Learned estimates of DFT results for real and hypothetical materials (not calculations)

Task: estimate the ML-r²SCAN result for amorphous Sc81Mg19 oxide (remark: a learned potential made the glass).
Answer: static dielectric constant 18.5

Task: estimate the ML-r²SCAN result for Ag3Ga5 (space group Pmm2).
Answer: predicted band gap 0.00 eV